Estimated by a model fitted to DFT

Crystal  Method  Remark  Result
film of copper tantalum sulfide (110) on lead selenide (110)  surrogate r²SCAN+rVV10  -  separation work 0.8 J m⁻²
film of tantalum disilicide (10$\bar{1}$1) on pentaniobium trisilicide (110)  surrogate r²SCAN+rVV10  -  separation work 4 J m⁻²
film of body-centered cubic tungsten (110) on TmAu (111)  surrogate r²SCAN+rVV10  -  separation work 3.2 J m⁻²
sodium (110) coating on tin dioxide (101)  surrogate r²SCAN+rVV10  this method failed a lab check: a work of adhesion's change between two substrates  ideal work of separation (W$_{sep}$) 2.1 J m⁻²
film of VTc (111) on osmium (0001)  surrogate r²SCAN+rVV10  -  separation work 5.4 J m⁻²
film of titanium monoselenide (10$\bar{1}$0) on AuZn (100)  surrogate r²SCAN+rVV10  -  separation work 1.3 J m⁻²
film of K$_2$PtS$_2$ (011) on thallium indium disulfide (0001)  surrogate r²SCAN+rVV10  -  separation work 0.4 J m⁻²
film of dinickel boride (211) on body-centered cubic tungsten (110)  surrogate r²SCAN+rVV10  -  separation work 5.2 J m⁻²
film of LuMg (100) on SrCaGe (100)  surrogate r²SCAN+rVV10  this method failed a lab check: work of separation  separation work 1.1 J m⁻²
film of hafnium triselenide (10$\bar{1}$) on cadmium chloride (0001)  surrogate r²SCAN+rVV10  -  separation work 0.2 J m⁻²
film of zinc thioaluminate (110) on strontium pyroniobate (010)  surrogate r²SCAN+rVV10  -  separation work 0.7 J m⁻²
film of trititanium aluminide (0001) on cesium fluoride (100)  surrogate r²SCAN+rVV10  this method failed a lab check: work of separation  separation work 0.8 J m⁻²